Al0.3125Ga0.6875As0.9375P0.0625–Ge0.53125Si0.46875 heterointerface on a (110) Ge substrate | ML-HSE06+SOC (remark: this method failed a lab check) | conduction-band edge of Si0.46875Ge0.53125 above that of Al0.3125Ga0.6875As0.9375P0.0625: -0.36 eV